Estimates for ideal, clean interfaces

[ML-predicted r2SCAN+rVV10] titanium trialuminide (101) (I4/mmm) on top of CuMnAs(100) (P4/nmm): work of separation W_sep = 2.79 J/m^2
[ML-predicted r2SCAN+rVV10] TaNi3(100) (Pmmn) on top of TaRu(101) (P4/mmm): work of separation W_sep = 5.1 J/m^2
[ML-predicted r2SCAN+rVV10] NbRu(111) (P4/mmm) on top of SrCaGe(100) (Pnma) (remark: this method failed a lab check: work of separation): work of separation W_sep = 2.02 J/m^2
[ML-predicted r2SCAN+rVV10] RbSmS2(0001) (R-3m) on top of sodium yttrium sulfide (0001) (R-3m): work of separation W_sep = 1.21 J/m^2